Surrogate-model predictions

When yttrium replacing a hafnium atom next to an oxygen interstitial in monoclinic HfO2 is calculated with ML-estimated HSE06, the binding energy (positive if they attract) (Fermi level at the conduction band's bottom) is -0.07 eV.